According to ML-r2SCAN+U, SrLa$_2$Mn$_3$O$_9$ (#165) has an average volume per atom of 11.6 Å³/atom.
According to ML-r2SCAN+rVV10, Cd4BeSe5 (I-4) has an average volume per atom of 25.6 Å³/atom.